{"formula": "Hg2AgZr5Hf", "sg": "Cmm2, no. 35", "xc": "ML-DFT-r2SCAN", "plasma frequency [eV]": 2.9}
{"formula": "bilayer CoAsS3", "xc": "ML-r2SCAN+rVV10", "remark": "this method failed a lab check", "reversible work of separation per unit interface area [J/m²]": 0.35}
{"formula": "Zn45Si4Sn3Ge6Ru2", "sg": "C2", "xc": "ML-DFT-r2SCAN", "formation energy per atom [eV/atom]": 0.0}
{"formula": "Tc2V2Ti", "sg": "I4/mmm, no. 139", "xc": "ML-DFT-r2SCAN", "plasma frequency [eV]": 4.7}
{"formula": "amorphous SiO2/HfO2 with a mixed-oxide dipole layer (50% Ag, 50% Ta)", "xc": "ML-DFT-r2SCAN", "remark": "a learned potential made the glass; this method failed a lab check; the HfO2 is largely crystalline", "gate threshold voltage shift [V]": -0.67}
{"formula": "Ir21GaSc14Hf14Sr5", "sg": "Amm2, no. 38", "xc": "ML-DFT-r2SCAN", "formation energy per atom [eV/atom]": -0.9}
{"formula": "I-4 Ni3P(110) on R-3m As(0001)", "xc": "ML-r2SCAN+rVV10", "remark": "this method failed a lab check", "work of separation (WoS) [J/m²]": 1.3}
{"formula": "bcc W", "case": "isolated S solute atom", "xc": "ML-DFT-r2SCAN", "solution energy relative to the elemental solute [eV]": 2.8}
{"formula": "(100) MoSb2O6 surface", "sg": "P-1, no. 2", "xc": "ML-DFT-r2SCAN", "surface energy σ [J/m²]": 0.3}
{"formula": "ML MoS2 supported on Pd(111)", "xc": "ML-r2SCAN+rVV10", "work of adhesion W_adh for rigid separation [J/m²]": 1.5}
{"formula": "Zn(0001) on a HfN(001) substrate", "xc": "ML-r2SCAN+rVV10", "remark": "this method failed a lab check", "interfacial cleavage energy [J/m²]": 1.8}
{"formula": "(010) YPSe3 surface", "sg": "Pna2_1, no. 33", "xc": "ML-DFT-r2SCAN", "surface energy σ [J/m²]": 0.3}
{"formula": "Fe0.51Nb0.29B0.2 glass", "xc": "ML-DFT-r2SCAN", "remark": "a learned potential made the glass; the modulus is about 15% above a fully relaxed glass's", "elastic modulus [GPa]": 163}
{"formula": "melt-quenched amorphous Si0.9Ta0.05Al0.05Ox", "xc": "an ML model of a learned potential", "mass density ρm [g cm⁻³]": 2.4}
{"formula": "Rh6Ag35Cu9La5", "sg": "Amm2, no. 38", "xc": "ML-DFT-r2SCAN", "plasma frequency [eV]": 3.1}
{"formula": "Zn2Ni3Ti", "sg": "P-3m1, no. 164", "xc": "ML-DFT-r2SCAN", "K0 [GPa]": 175}
{"formula": "Al0.0625Ga0.9375As0.5Sb0.5/InAs0.375P0.625 on GaSb(001)", "xc": "ML-HSE06 + spin-orbit coupling", "remark": "this method failed a lab check", "conduction band offset Ec(second layer) − Ec(first layer) [eV]": -0.2}
{"formula": "LuTe3 (2L)", "xc": "ML-r2SCAN+rVV10", "remark": "this method failed a lab check", "reversible work of separation per unit interface area [J/m²]": 0.39}
{"formula": "Au4Ag3Zr2", "sg": "C2/m, no. 12", "xc": "ML-DFT-r2SCAN", "plasma frequency [eV]": 3.5}
{"formula": "InMg3N3", "sg": "Pnma, no. 62", "case": "Sn substitutional on In", "xc": "ML-DFT-HSE06", "remark": "further charges may be stable", "transition level ε(1+/0) measured from the VBM [eV]": 2.0}
{"formula": "Sr4Pa2TiCoO12", "sg": "R-3m", "xc": "ML-r2SCAN+U", "remark": "without LO-TO splitting", "highest optical phonon frequency at Γ [cm^-1]": 790}
{"formula": "a-Al2O3/largely disordered LuTa interface, with 4.5 interfacial O atoms per nm²", "xc": "ML-DFT-r2SCAN", "remark": "a learned potential made the glass; this method failed a lab check", "WF_eff [eV]": 3.3}
{"formula": "HfPt2O6", "sg": "P-31m, no. 162", "xc": "ML-DFT-r2SCAN", "K0 [GPa]": 235}
{"formula": "WBaNi2O6", "sg": "I4/m, no. 87", "xc": "ML-DFT-r2SCAN", "mh [m₀]": 4}
{"formula": "(100) InTiCo2 surface", "sg": "Fm-3m, no. 225", "xc": "ML-DFT-r2SCAN", "workfunction [eV]": 4.1}
{"formula": "Hg0.0625Cd0.5Mg0.4375S0.125Se0.75Te0.125/InAs heterostructure, strained to GaAs (001)", "xc": "ML-HSE06 + spin-orbit coupling", "remark": "this method failed a lab check", "conduction band offset Ec(second layer) − Ec(first layer) [eV]": -0.4}
{"formula": "PdIr4Cr13V3", "sg": "I4/mmm, no. 139", "xc": "ML-DFT-r2SCAN", "estimated band gap [eV]": 0.0}
{"formula": "(201) PtYAs surface", "sg": "Pnma, no. 62", "xc": "ML-RPBE", "DFT-RPBE adsorption energy E_ads of C [eV]": 3.2}
{"formula": "film of MgCu2 on 3C-SiC(110)", "xc": "ML-r2SCAN with HSE06 band edges", "remark": "this method failed a lab check", "electron injection barrier [eV]": 0.7}
{"formula": "(001) GaRb7P8O24 surface", "sg": "P1, no. 1", "xc": "ML-r2SCAN+rVV10", "ionization potential [eV]": 5.8}
{"formula": "amorphous Si85P15 oxynitride with 5% N", "xc": "ML-r2SCAN+rVV10", "remark": "a learned potential made the glass", "elastic modulus [GPa]": 72}
{"formula": "BaSnO3/KTaxNb1−xO3 (x = 0.25) heterostructure, strained to K0.5Ag0.5Nb0.75Sb0.25O3 (001)", "xc": "an ML model of a dielectric-dependent hybrid + spin-orbit coupling", "remark": "this method failed a lab check", "conduction band offset Ec(second layer) − Ec(first layer) [eV]": -0.2}